Estimates, from a fitted model

For each compound: ML-estimated energy gap [eV]; ML-estimated volume per atom [Å³ per atom]; ML-estimated thermal conductivity [W/mK]
AlS4As2Cl = 2.34 25 1.3
TlGa0.75Te2In0.25 = 0.94 31 0.44
MgAu3O = 1.22 15.3 19
GeS0.7Se0.3 = 1.45 21 1.4
CeS0.5Se0.5O = 1.87 19.1 2.5
CrAsO₄ = 3.19 11.3 9
Al0.9Ga0.1As0.83Sb0.17 = 1.79 24 12
Na₂SrSiO₄ = 5.53 13.4 2.0
HoAgSe₂ = 1.80 25 0.9
CsSnI2Cl = 1.55 42 0.45
Ba₄La₃BiO₁₀ = 3.39 18.7 0.9
CuYbO₂ (R3̄m, rhombohedral) = 3.31 14.7 5.6
Li₅IO₆ = 4.16 9.1 2.7
Ba₃ZnTa₂O₈.₉₅Te₀.₀₅ = 4.20 13.8 2.3
ErS₀.₉₆Se₀.₀₄Cl (Pmmn, orthorhombic) = 3.59 26 2.7
Zn(Y₁₉O₂₉)₂ = 5.85 14.8 8
NaAsTiO5 = 3.34 12.6 3.1
Ge0.28Ti0.72O2 (P42/mnm) = 3.08 10.1 6.3
Cs₁.₈₅Tl₀.₁₅Pd₃Se₄ = 1.28 28 1.0
As3Cs4SbSe7 = 1.60 35 0.45
BaLa₂CoS₄.₉₅Se₀.₀₅ = 1.51 24 0.9
BaCdBSe4 = 2.62 27 0.77
RbInTe1.37Se0.63 (R-3m) = 1.99 36 0.73
CaBaGeS₄ = 3.40 26 1.2